formula, symmetry, theory, electronic polarizability volume [Å³ per formula unit]
NiFeGe₂O₆, C2/c, ML-HSE06, 12.5
Ba₃VRhO₆, R3̄c, ML-PBEsol+U, 24.9